Calculated results with some random noise added

With approximate r2SCAN, we obtain for interstitial Mn diffusion in C (space group Fd-3m) (diamond-cubic, charge 0, unpaired electrons: 1) (remark: If the spin changes on the way, to 3 unpaired electrons, the barrier in r2SCAN could be as low as 1.38 eV; If the spin changes on the way, to 3 unpaired electrons, the barrier in HSE06 could be as low as 0.82 eV) an activation energy for migration (in all three dimensions) of 1.71 eV.